Surrogate-model predictions for real and hypothetical materials.

[ML-r²SCAN+U] B5Fe3Y2O10 in P1: incompressibility = 112 GPa
[ML-GGA-PBEsol] cubic rubidium tungsten oxide RbWO3 in No. 221: incompressibility = 221 GPa
[ML-r²SCAN+rVV10] orthorhombic Ag2Ba2O11UWZn2 in No. 25: incompressibility = 111 GPa
[ML-r²SCAN+rVV10] monoclinic PbMoO4 (lead molybdate) in No. 14: incompressibility = 46.9 GPa
[ML-r²SCAN] hexagonal Pt3ZnSr intermetallic in No. 189: incompressibility = 129 GPa
[ML-r²SCAN+rVV10] Cs2K2Na4Se3S in P-3m1: incompressibility = 22.9 GPa
[ML-r²SCAN+rVV10] rhombohedral magnesium cadmium zinc sulfide Mg3Cd3Zn2S8 in No. 160: incompressibility = 66 GPa
[ML-r²SCAN] hexagonal La2NbSi4Ta2Y in No. 189: incompressibility = 110 GPa
[ML-r²SCAN] orthorhombic neptunium fluoride NpF2 in No. 62: incompressibility = 72 GPa
[ML-r²SCAN+rVV10] tetragonal GeN4Tl2Zn in No. 121: incompressibility = 144 GPa
[ML-r²SCAN] orthorhombic gallium silicide Ga3Si in No. 59: incompressibility = 70 GPa
[ML-r²SCAN] Au2MnZnIr2Ga2 in P-4m2: incompressibility = 176 GPa
[ML-r²SCAN] orthorhombic GdO3Ti: incompressibility = 187 GPa
[ML-r²SCAN] tetragonal rhodium zirconium nitride RhZr2N2 in No. 139: incompressibility = 245 GPa
[ML-r²SCAN] tetragonal calcium nickel platinum oxide Ca14NiPtO14 in No. 129: incompressibility = 117 GPa
[ML-r²SCAN] triclinic titanium cobalt bismuth oxide Ti5CoBi2O15 in No. 2: incompressibility = 150 GPa
[ML-r²SCAN] trigonal Cu3Pd2Ru15Sc5Si12 in No. 164: incompressibility = 207 GPa
[ML-r²SCAN] trigonal La10Sn6Zr intermetallic in No. 162: incompressibility = 48.2 GPa
[ML-r²SCAN+U] orthorhombic strontium manganese tin oxide Sr2MnSnO6 in No. 26: incompressibility = 167 GPa
[ML-r²SCAN+rVV10] cubic neodymium zirconium antimonide Nd3Zr3Sb4 in No. 220: incompressibility = 84 GPa
[ML-r²SCAN+rVV10] orthorhombic Sc2AuZn2 intermetallic in No. 62: incompressibility = 96 GPa
[ML-r²SCAN] orthorhombic potassium sodium silver hydride K4NaAgH6 in No. 64: incompressibility = 17.1 GPa
[ML-r²SCAN+rVV10] monoclinic potassium chromium telluride KCr2Te4 in No. 11: incompressibility = 28.0 GPa
[ML-r²SCAN] NbGe2Sb4Mo7 in R3: incompressibility = 155 GPa
[ML-r²SCAN+U] cubic BaCaNiO6W in No. 216: incompressibility = 150 GPa
[ML-r²SCAN+U+rVV10] monoclinic Br9TeU in No. 11: incompressibility = 12.2 GPa
[ML-r²SCAN] orthorhombic barium terbium selenide BaTb2Se4 in No. 62: incompressibility = 54 GPa
[ML-r²SCAN+rVV10] rhombohedral Ba2NiCu2 intermetallic in No. 166: incompressibility = 27.4 GPa
[ML-r²SCAN] tetragonal Ag2BiGa intermetallic in No. 99: incompressibility = 60 GPa
[ML-r²SCAN+U] trigonal TiO(NO3)2 (titanyl nitrate) in No. 144: incompressibility = 17.5 GPa
[ML-r²SCAN] monoclinic Ba2CrLiO10Sr2 in No. 15: incompressibility = 66 GPa
[ML-r²SCAN+U] LaGaSO6 in Pm: incompressibility = 122 GPa